Within ML-r2SCAN+rVV10, Pt(111)/FeB-structured ZrSi(111) (remark: this method failed a lab check) is found to have a work of separation of 4.6 J/m².